Properties predicted by machine learning for known or invented materials

We ran ML-HSE06 on P incorporated on the Si sublattice (PSi) in zirconium orthosilicate (ZrSiO₄) (I4₁/a) (remark: further charges may be stable) and found that its (0/-) acceptor level above the valence band is 5.7 eV.